At the ML-r2SCAN+rVV10 level, BaPb5Br12 (C2/m) shows an electron effective mass of 0.57 electron masses.